Surrogate-model predictions

Within ML-HSE, the (v_{Si}–B_{Si}) defect complex in low quartz (SiO2) is found to have a binding energy of the complex for E_F at midgap (positive if bound) of 0.84 eV.